Wherever a method is named below, the value is a machine-learned estimate of what it would give, not a calculation or measurement. Some random noise has been added.

For a system consisting of Pt3Sn(111) deposited over 3.4 atoms/nm² of Mn on O-terminated delafossite-type PdCoO2(0001) (remark: not checked against measurements), the ML-r2SCAN impurity-modified work of separation is about 1.76 J m-2.
Evaluating the relaxed separation work (lower of the values for leaving the impurity on the film or on the substrate) for Pt3Sn(111)/litharge-type PbO(001) with 12.0 atoms/nm² of H between film and substrate (remark: not checked against measurements) with ML-r2SCAN gives 0.1 J m-2.
Entry for a film of Ru(0001) on rutile-type RuO2(101) with 0.13 ML of S at the interface (remark: not checked against measurements): ML-r2SCAN work of separation (relaxed, with the impurity staying on whichever surface gives the lower energy) = 1.5 J m-2.
We report the ML-r2SCAN separation energy per unit area (after relaxation, impurity kept on the side that minimizes the energy) for RuAl(110) on ζ-Fe2N-type Mo2C(111) with 7.5e14 atoms/cm² of F between them (remark: not checked against measurements) as 1.2 J m-2.
The entry for the Cr(110)/bixbyite-type Y2O3(110) interface after the addition of F at 1/2 monolayer coverage (remark: not checked against measurements) records the ML-r2SCAN work of adhesion (energy per area to part the interface into relaxed surfaces, leaving the impurity where the energy is lower) as 1.17 J m-2.
This section concerns In(101) on rutile-type MgF2(110) with S at an areal density of 2.0 nm^-2 between them (remark: not checked against measurements), whose relaxed work of separation (impurity left on the energetically preferred surface) in ML-r2SCAN is about 0.4 J m-2.
Modelling TiN(001) on TiO2-terminated cubic perovskite-type SrTiO3(001) with 4.0e14 N atoms per square centimetre between them (remark: this method failed a lab check: a work of adhesion's change between two substrates) with ML-r2SCAN+rVV10, one finds that the relaxed adhesion energy (work per area to split the interface, minimized over which surface keeps the impurity) is about 1.25 J m-2.
Based on ML-r2SCAN, the relaxed interfacial work of separation for Cr(110) deposited over B at 0.83 monolayer coverage on TaN(110) (rock salt type) (remark: not checked against measurements) is estimated at 4.1 J m-2.
Evaluating the work of adhesion (energy per area to part the interface into relaxed surfaces, leaving the impurity where the energy is lower) for the interface between Al(111) and HfO2(001) (tetragonal zirconia type) containing O at 0.44 monolayer coverage (remark: not checked against measurements) with ML-r2SCAN gives 1.0 J m-2.
[ML-r2SCAN] The work of separation (relaxed separated slabs minus the joined interface, per unit area, with the impurity on its preferred side) for a layer of Ta(110) on a substrate of bixbyite-type Sc2O3(110) with 2.9 atoms/nm² of Cl sandwiched between them (remark: not checked against measurements) is about 0.85 J m-2.
